Estimated by a model fitted to DFT

Crystal  Theory  Remark  Work of separation [J/m²]
orthorhombic V<sub>2</sub>B<sub>3</sub>(010) grown on tetragonal Sr<sub>4</sub>P<sub>2</sub>O(001)  ML-r²SCAN+rVV10  this method failed a lab check: work of separation  1.39
rhombohedral Ni<sub>3</sub>C(10-14) grown on cubic ZrN(100)  ML-r²SCAN+rVV10  -  3.39
β-Ta<sub>2</sub>N(11-2-1) grown on zircon-type CaCrO<sub>4</sub>(101)  ML-r²SCAN+rVV10  this method failed a lab check: work of separation  2.57
P63/mmc Mg(0001) on Pm-3m SrHg(100)  ML-r²SCAN+rVV10  -  1.5
Ni(111)/MoSi<sub>2</sub>(110)  ML-r²SCAN+rVV10  this method has passed no lab check, and failed one on pairs that react  4.37
cubic RbAu(110) grown on orthorhombic LaInO<sub>3</sub>(001)  ML-r²SCAN+rVV10  -  1
orthorhombic ScGe(010) grown on NaCl-type TbAs(100)  ML-r²SCAN+rVV10  -  1.27
orthorhombic Y<sub>4</sub>C<sub>5</sub>(010) grown on hexagonal PtSn(10-11)  ML-r²SCAN+rVV10  -  2.97
L12 NbRh<sub>3</sub>(110) grown on cubic ZrRh<sub>3</sub>(100)  ML-r²SCAN+rVV10  -  5.14
Pa-3 PdAs2(111) on P-3c1 Mg4Ta2O9(0001)  ML-r²SCAN+rVV10  this method failed a lab check: work of separation  0.85
I4/mmm Pr2O2Te(103) on Pbcn Rh2S3(010)  ML-r²SCAN+rVV10  -  1.1
P-3m1 ZrTe2(0001) on Cmcm YGe3(001)  ML-r²SCAN+rVV10  -  0.63
rhombohedral Sb(0001) grown on tetragonal Ag<sub>4</sub>SiO<sub>4</sub>(101)  ML-r²SCAN+rVV10  this method failed a lab check: work of separation  0.99
cubic YZn(110) grown on orthorhombic NaAlF<sub>4</sub>(010)  ML-r²SCAN+rVV10  this method failed a lab check: work of separation  0.7
I-43m Pd16S7(110) on Pm-3m TmMg(110)  ML-r²SCAN+rVV10  -  3.74
orthorhombic YF<sub>3</sub>(010) grown on orthorhombic LaAsTe(101)  ML-r²SCAN+rVV10  -  0.67